Machine-learning estimates for possibly hypothetical materials (not simulated directly):

At the ML model of a dielectric-dependent hybrid + spin-orbit coupling level, the strontium zirconate/potassium niobate interface, coherently strained to (001)-oriented SrZrO3 (remark: this method failed a lab check) shows a valence band offset of SrZrO3 with respect to KNbO3 of -0.78 eV. At the ML model of a dielectric-dependent hybrid + spin-orbit coupling level, LaInO3/BaSnO3 on BiScO3(001) (remark: this method failed a lab check) shows a valence band offset of LaInO3 with respect to BaSnO3 of 0.80 eV.